# Predictions of a model fitted to DFT for possibly hypothetical materials (not calculations)

[ML-HSE06] Eu₃Bi₂O₄F₄ in I4/mmm: predicted band gap = 0.00 eV
[ML-HSE06] Cs₂HfZrTe₄ in P2₁/c: predicted band gap = 0.05 eV
[ML-G0W0 with spin-orbit coupling] Cs₄ZrRhBr₅Cl₇ in P2/m: predicted band gap = 2.10 eV
[ML-HSE06] KNbZnTe₄ in Pbcm: predicted band gap = 1.21 eV
[ML-HSEsol] Pb₃Mo₂O₉ in C2/c: predicted band gap = 3.40 eV
[ML-HSEsol] MgGaReN₄ in P4₁22: predicted band gap = 2.22 eV
[ML-HSE06] KRb₇Mn₈F₂₄ in Pm-3m: predicted band gap = 5.28 eV
[ML-HSE06] C₂₂H₃₆Ta₆NiB₂S₄ in P-1: predicted band gap = 2.05 eV
[ML-G0W0 with spin-orbit coupling] Mg₂ZnS₃ in Imm2: predicted band gap = 4.80 eV
[ML-GW (G₀W₀@r2SCAN)] Be₆Cd₄C₅ in Fm-3m: predicted band gap = 0.93 eV
[ML-HSE06] Pb₆Ir₅O₁₆ in Cmce: predicted band gap = 0.00 eV
[ML-HSE06] Sr₃Mg₂Ag₂As₄ in P-3m1: predicted band gap = 0.94 eV